Machine-learning estimates, not calculations

Hf0.5Zr0.5O2 in hafnia's polar orthorhombic form, with Hf and Zr in alternate (001) planes, Al on Hf's site next to Fe on Hf's site | surrogate HSE06 (remark: shallow levels aren't counted) | transition level below conduction band (-2/-3): 2.15 eV